tetragonal Ta6W5Bi2 (I4/mmm), (103) surface by ML-DFT (r2SCAN) -> vacuum work function 4.16 eV
monoclinic Sc4SbSeBr4 (P2/m), (101) surface by ML-r2SCAN+D4 -> vacuum work function 3.72 eV
hexagonal PaB2C (P-62m), (30-31) surface by ML-DFT (r2SCAN) -> vacuum work function 3.07 eV
tetragonal Cu2Zn (P4/nmm), (100) surface by ML-DFT (r2SCAN) -> vacuum work function 4.40 eV